Sr-W-Co compound SrWCo (Cmcm); ML-r2SCAN; elastic constant C$_{13}$ 25 GPa
Ba-Ag-Zr compound Ba$_{8}$Ag$_{2}$Zr (C2/m); ML-r2SCAN; elastic constant C$_{13}$ 5 GPa
V5Ag3Bi (P63/mcm); ML-r2SCAN; elastic constant C$_{13}$ 54 GPa
Sr-Pd-Cu compound Sr$_{2}$PdCu$_{3}$ (Pmm2); ML-r2SCAN; elastic constant C$_{13}$ 35 GPa
NaZnCrF6 (C2/c); ML-r2SCAN+U; elastic constant C$_{13}$ 35 GPa
Ba$_{2}$Co(SeO$_{3}$)$_{2}$F$_{2}$ (Pnnm); ML-r2SCAN+U; elastic constant C$_{13}$ 39 GPa
CaGa$_{9}$CoSi$_{14}$Pt$_{9}$ (P4/mmm); ML-r2SCAN; elastic constant C$_{13}$ 104 GPa
Ba-Mg-Al compound BaMg$_{2}$Al (Cmcm); ML-r2SCAN; elastic constant C$_{13}$ 19 GPa
strontium silver indium arsenide (Sr$_{2}$Ag$_{4}$In$_{3}$As) (P-4m2); ML-r2SCAN; elastic constant C$_{13}$ 51 GPa
BaZn3C3N2O7 (R-3); ML-r2SCAN; elastic constant C$_{13}$ 53 GPa
gold copper sulfide (AuCuS$_{6}$) (P4/mmm); ML-r2SCAN+rVV10; elastic constant C$_{13}$ 23 GPa
Sr$_{2}$Pd$_{6}$CP (R-3m); ML-r2SCAN; elastic constant C$_{13}$ 94 GPa
ZrP2 (Pnma); ML-r2SCAN; elastic constant C$_{13}$ 71 GPa
Y-La-Au compound Y$_{8}$LaAu$_{2}$ (C2/m); ML-r2SCAN; elastic constant C$_{13}$ 31 GPa
Rb6Tl2TeMo3O12 (C2/m); ML-r2SCAN+rVV10; elastic constant C$_{13}$ 18 GPa
Sc(OH3)Cl3 (P-1); ML-r2SCAN+rVV10; elastic constant C$_{13}$ 9 GPa